Predictions of a model fitted to DFT for known or invented materials (not simulated directly)

Formula	Theory	Remark	Work per unit area to separate the interface into two free surfaces [J m-2]
Pnma SrZrO3(010) on I-42d CuGaSe2(110)	ML-r2SCAN+rVV10	this method failed a lab check	0.9
monoclinic TaSe3(001)/tetragonal Ta2Ni(110) interface	ML-r2SCAN+rVV10	this method failed a lab check	3.0
Pm-3m K3OI(100) on Fm-3m CaSe(100)	ML-r2SCAN+rVV10	this method failed a lab check	0.9
tetragonal CuInS2(110)/hexagonal Ru(10-10) interface	ML-r2SCAN+rVV10	this method failed a lab check	2.6
I41/amd YSi2(001) on Pnnm CaCl2(100)	ML-r2SCAN+rVV10	this method failed a lab check	0.3
cubic Pt(100)/orthorhombic Ag2BaSnSe4(001) interface	ML-r2SCAN+rVV10	this method failed a lab check	2.1
tetragonal CaMoO4(001)/tetragonal GeO2(100) interface, fit 2	ML-r2SCAN+rVV10	this method failed a lab check	0.7
TiO2(100) [P42/mnm]/hexagonal Zr(10-10) interface	ML-r2SCAN+rVV10	this method failed a lab check	3.0
orthorhombic CaTiO3(100)/rhombohedral KLaS2(10-14) interface	ML-r2SCAN+rVV10	this method failed a lab check	0.8
tetragonal Bi2O2Se(103)/cubic SrTiO3(100) interface, fit 2	ML-r2SCAN+rVV10	this method failed a lab check	1.2
tetragonal CdSnP2(100)/cubic Lu2O3(100) interface	ML-r2SCAN+rVV10	this method failed a lab check	1.3
P4132 Nb3Al2C(100) on P4/nmm HfSiS(001)	ML-r2SCAN+rVV10	this method failed a lab check	1.7
cubic Na(111)/hexagonal MnTe(10-10) interface	ML-r2SCAN+rVV10	this method failed a lab check	0.8
tetragonal Ta2B(001)/orthorhombic HfSi2(010) interface	ML-r2SCAN+rVV10	this method failed a lab check	5.4
hexagonal Hf(0001)/orthorhombic PbZrO3(011) interface	ML-r2SCAN+rVV10	this method failed a lab check	2.7
P-6m2 NbN(10-10) on I-42d SiO2(100)	ML-r2SCAN+rVV10	this method failed a lab check	1.7